ML-r2SCAN meta-GGA gives V_N⁰ in Ca₃UN₄ [No. 13] (N-rich chemical potentials) a formation energy of 3.0 eV.